Approximate values from a learned model for known or invented materials (not calculations)

ML-r2SCAN+rVV10 run on monoclinic Sn₅P₆ [C2/m], (401̄) surface finished: γ_surf = 0.52 J m-2
ML-r2SCAN run on Ba6Au2Al [Fmmm], (011) surface finished: electron work function = 2.34 eV
ML-r2SCAN with hybrid band edges run on a-Ta₀.₈Si₀.₂O₁.₆ in contact with InP (remark: a learned potential made the glass; this method failed a lab check) finished: conduction band discontinuity ΔE_c (positive if higher in the insulator) = 1.98 eV
ML-r2SCAN run on Sr [Fm-3m], dilute Ru solute finished: enthalpy of dissolution of the solute from its elemental form = 1.26 eV
ML-r2SCAN+rVV10 run on BaSnTe2 [P4/mmm] finished: hole effective mass m_p* = 0.141 m_e
ML-r2SCAN+rVV10 run on bilayer SnTe2I2 (remark: this method failed a lab check) finished: separation work = 0.237 J m-2
ML-r2SCAN run on GaN (101̄0)–TaB interface finished: specific interfacial energy = 2.29 J m-2
ML-r2SCAN run on cubic K₂BaMgH₆ [Fm3̄m] finished: ε_∞ (r2SCAN) = 3.39
ML-r2SCAN+rVV10 run on non-crystalline indium-silicon-tellurium (5 at.% In, 34 at.% Si and 61 at.% Te) (remark: a learned potential made the glass) finished: E_form = -0.01 eV/atom
ML-r2SCAN run on orthorhombic BaAgScSe₃ [Cmcm], (041) surface, from the bulk band edges finished: valence band maximum below the vacuum level = 4.79 eV
ML-r2SCAN with HSE06 band edges run on O-terminated diamond (100)–Mg₂Y interface (remark: this method failed a lab check) finished: Schottky barrier to the conduction band = 3.98 eV
ML-r2SCAN+rVV10 with HSE06 band edges run on C2/m AlWO4(20-1) on P63/m Si3N4(10-10) finished: valence band discontinuity ΔE_v (positive if higher in the film) = -0.33 eV
ML-r2SCAN run on triclinic CsRbTe₃P₇C₇ [P1], at T = 300 K finished: lattice thermal conductivity κ_pure of isotopically pure material = 1.55 W m⁻¹ K⁻¹
ML-r2SCAN run on Mg4Zn4TeS7 [P-4m2], temperature: 300 finished: κ_L (avg., isotopically pure, 300 K, r2SCAN-BTE) = 11.4 W m⁻¹ K⁻¹
ML-r2SCAN+rVV10 run on LaAlTe3 [C2/m], neutral La vacancy, La-rich finished: formation energy E_f = 6.61 eV
ML-r2SCAN run on trigonal Gd₄SiS₃ [P3̄m1] finished: intrinsic resistivity at 300 K = 41.0 μΩ cm
an ML model of a dielectric-dependent hybrid + SOC run on β-AlIn0.25Ga0.75O3/β-Al0.75In0.5Ga0.75O3 on β-Al1.25In0.25Ga0.5O3(001) (remark: this method failed a lab check) finished: conduction band discontinuity ΔE_c (positive if higher in the second layer) = -0.53 eV
ML-r2SCAN run on tetragonal Pt₃AgGe₂ [P4/mmm] finished: B_0 = 164 GPa
ML-r2SCAN run on non-crystalline gallium-tellurium-selenium (3 at.% Ga, 63 at.% Te and 34 at.% Se) (remark: a learned potential made the glass) finished: static relative permittivity = 28.9
ML-r2SCAN on a learned potential's paths run on Ba2ScNbO6 [Fm-3m], O migration by the vacancy mechanism, charge: -2, path: the easiest finished: E_m = 0.91 eV
ML-r2SCAN run on film of crystalline AlOs on a-ZrO₂, with 4.5 interfacial O atoms per nm² (remark: a learned potential made the glass) finished: unrelaxed W_sep = 3.39 J m-2
ML-r2SCAN run on orthorhombic Ca₅LaGa₆ [Immm] finished: predicted bandgap = 0.00 eV
ML-r2SCAN run on Ti2RhIr [P4/mmm], (104) surface finished: electron work function = 4.31 eV
ML-HSE06 run on non-crystalline Si₃₂.₆La₅.₇O₃₇.₆N₂₄.₁ (remark: a learned potential made the glass) finished: predicted gap with tail states = 4.40 eV